crystal & theory & Schottky barrier Φn [eV] \\
\hline
film of Mo(110) on Mg2SiO4(100) & ML-r2SCAN+rVV10 with HSE06 band edges & 2.77 \\
film of Ir(001) on BaSO4(001) & ML-r2SCAN+rVV10 with HSE06 band edges & 4.63 \\
film of V(110) on corundum-structured In2O3(01−12) & ML-r2SCAN+rVV10 with HSE06 band edges & -0.67 \\
NiAl(110) on MgF2(101) (rutile structure) & ML-r2SCAN+rVV10 with HSE06 band edges & 3.02 \\